1. CaBi2TiO6 [P2_1/c, no. 14]: ML-r²SCAN K0 109 GPa
2. Li3SnB5O10 [P-1, no. 2]: ML-r²SCAN K0 39.2 GPa